Neither calculated nor measured, every value below is a machine-learned model's estimate of what the named method would find. Some random noise has been added.

As for SiGe, ordered as zinc blende (the real alloy is random) containing the Ga-on-Si substitution and Sn on the Si sublattice as nearest neighbours, the complex binding energy (sum of the two neutral formation energies minus that of the neutral pair) with ML-predicted HSE06 comes out at about 0.24 eV.
With ML-predicted HSE06, the full dissociation energy (cost of separating the cluster into a vacancy and individual dopants, all neutral) for the CBi2V cluster in silicon is 4.38 eV.
For an extra H atom between lattice sites paired with substitutional Cd on the Si site at nearest-neighbour distance in SiGe (remark: all defects neutral), ML-predicted HSE06 gives the pair binding energy as 1.93 eV.
ML-predicted HSE06 | the 1NN complex of Li on a host lattice site with Ag occupying one Si site in silicon | defect-pair binding energy (all species neutral, positive for attraction) | about 1.8 eV
Based on ML-predicted HSE06, the pair binding energy for an interstitial Au atom as a nearest neighbour of interstitial Nb in silicon (remark: all defects neutral) is estimated at 1.0 eV.
Note on a defect pair in germanium with the Cl-on-Ge substitution next to the Ta_Ge substitutional defect: pairing energy (isolated neutral defects minus neutral pair, positive if bound) with ML-predicted HSE06 is 2.1 eV.
We report the ML-predicted HSE06 neutral complex binding energy for Sc at an interstitial site with substitutional Ta on the Ge site as its nearest neighbour in SiGe, ordered as zinc blende (the real alloy is random) as 1.77 eV.
The ML-predicted HSE06 result for the attachment energy (one extra neutral interstitial joining a neutral cluster, positive if bound) of one F atom in an interstitial position attached to a dopant-vacancy complex of composition N3V in germanium is about 2.65 eV.
For Fe occupying one Si site and In occupying one Si site in adjacent positions in the SiGe lattice, the neutral-pair binding energy (positive when the pair is more stable than its separate neutral parts) at the ML-predicted HSE06 level of theory is 0.4 eV.
